Machine-learning estimates, not calculations

- α-quartz GeO2, complex of a Ga_Ge substitution and Y in place of one Ge atom: ML-estimated HSE06 binding energy of the 0 complex 1.3 eV
- zinc-blende GaAs (F-43m), S on As's site next to W on Ga's site: ML-estimated HSE06 binding energy (positive if they attract) (between neutral defects) 0.89 eV
- HfO2 (Pca21), one Ca atom in place of a host Hf atom next to Ti occupying one Hf site: ML-HSE06 binding energy (positive if they attract) (Fermi level at the host's own trapped hole's level) 0.45 eV
- bixbyite In2O3, complex of the In monovacancy and one C atom in place of a host O atom at nearest-neighbour separation: surrogate HSE06 (remark: shallow levels aren't counted) +5/+3 level relative to the VBM 1.32 eV
- GaSb (F-43m), nickel migration by the interstitial mechanism, zinc-blende, charge +1: estimated r2SCAN rate-limiting migration barrier 0.33 eV
- wurtzite GaN (P63mc), Nb_Ga-F_i complex: surrogate HSE06 (remark: shallow levels aren't counted) ε(+1/0) referenced to the valence band edge 2.47 eV
- α-quartz SiO2, C occupying one O site in the first coordination shell of a single Cu atom replacing Si: ML-HSE06 complex binding energy, C_O(0) + Cu_Si(-1) → C_O–Cu_Si(-1) 4.58 eV
- β-Ga2O3 (C2/m), W on Ga's site next to Zr on Ga's site: ML-predicted HSE06 complex binding energy with E_F at mid-gap -0.61 eV
- bulk hexagonal BN, La_B-V_N pair: surrogate HSE06 (remark: shallow levels aren't counted) transition level below conduction band (0/-1) 1.4 eV
- GaP (F-43m), +3 state of La_int, zinc-blende: estimated r2SCAN migration enthalpy 1.45 eV
- ZrO2, +1 state of vacancy-assisted As on O sites (with V_O), tetragonal: ML-r2SCAN migration barrier 2.63 eV
- silicon, nearest-neighbor pair of an extra, interstitial N atom and B in place of one Si atom: surrogate HSE06 energy released by the reaction B_Si(-1) + N_i(+1) → B_Si–N_i(0) 1.24 eV
- Cu2O (Pn-3m), Ni migration by the interstitial mechanism, cuprite, charge +2: ML-estimated r2SCAN long-range migration barrier 0.5 eV
- bulk 2H-WSe2, Ca on W's site next to Re on W's site: ML-predicted HSE06 (remark: shallow levels aren't counted) -2/-3 level relative to the VBM 1.44 eV
- molybdenite (MoS2) (P63/mmc), nitrogen substituting for sulfur next to scandium on the molybdenum site: estimated HSE06 (remark: shallow levels aren't counted) ε(-1/-2) above the valence band maximum 0.72 eV
- 4H-SiC, nearest-neighbour configuration of the F-on-Si substitution and N at an interstitial site: estimated HSE06 association energy for F_Si(+1) + N_i(0) → F_Si–N_i(+1) 3.32 eV
- wurtzite BeO (P63mc), Li_Be-Cr_i pair: ML-HSE06 defect-pair binding energy for Li_Be(-1) + Cr_i(+3) → Li_Be–Cr_i(+2) 2.68 eV
- orthorhombic Si2N2O, Sc_Si substitutional defect with Ti substituting for Si as its nearest neighbour: ML-HSE06 binding energy of the +1 complex 0.53 eV
- rutile SnO2 (P42/mnm), Fe on Sn's site next to Sn on O's site: ML-estimated HSE06 E_B (neutral) 1.34 eV
- α-Al2O3, complex of the Ag-on-Al substitution and Si on the Al sublattice at nearest-neighbour separation: ML-estimated HSE06 binding energy for Ag_Al(0) + Si_Al(+1) → Ag_Al–Si_Al(+1) 0.41 eV
- cubic Y2O3 (Ia-3), Be_Y-Zr_Y pair: ML-HSE06 binding energy (positive if they attract) (Be_Y(+1) + Zr_Y(+1) → Be_Y–Zr_Y(+2)) 0.16 eV
- SrTiO3 (I4/mcm), Al interstitial carrying total charge +3, tetragonal: surrogate r2SCAN kinetic barrier to long-range diffusion 0.81 eV
- wurtzite AlN (P63mc), nearest-neighbor pair of a Ni interstitial and a K atom occupying an Al site: surrogate HSE06 binding energy (attraction positive) for K_Al(0) + Ni_i(+2) → K_Al–Ni_i(+2) 1.27 eV
- BAs, Mn in interstitial configuration in charge state 0, zinc-blende: ML-r2SCAN diffusion barrier 1.69 eV
- rutile TiO2, C atom at an interstitial site beside B substituting for Ti: estimated HSE06 (remark: shallow levels aren't counted) thermodynamic -1/-2 level above the valence band 3.23 eV
- diamond, Mg on C's site next to interstitial Cr: estimated HSE06 Fermi-level-dependent binding energy at the conduction band's bottom 2.14 eV
- zinc-blende InP, Ga_P-N_P pair: surrogate HSE06 reaction energy gain for Ga_P(0) + N_P(0) → Ga_P–N_P(0) 0.38 eV
- CuAu-I ordered InGaAs2, substitutional B on the In sublattice next to Zn substituting for Ga, an ordered alloy: surrogate HSE06 fixed-charge binding energy for B_In(0) + Zn_Ga(-1) → B_In–Zn_Ga(-1) 0.04 eV
- rock-salt MgO, C_O substitutional defect as a nearest neighbour of the Ge_Mg substitutional defect: ML-predicted HSE06 (remark: shallow levels aren't counted) position of the +6/+4 level above the VBM 0.66 eV
- SiGe, ordered as zinc blende (the real alloy is random), H on the Ge site paired with a Cr interstitial: surrogate HSE06 neutral binding energy 2.34 eV
- alpha-SnO, substitutional F on the O site and substitutional Ti on the Sn site side by side: estimated HSE06 stabilization energy of the pair in F_O(+1) + Ti_Sn(0) → F_O–Ti_Sn(+1) 0.01 eV
- cubic Sc2O3, interstitial K with one Cu atom in an interstitial position as its nearest neighbour: ML-predicted HSE06 energy released by the reaction Cu_i(+1) + K_i(+1) → Cu_i–K_i(+2) -0.04 eV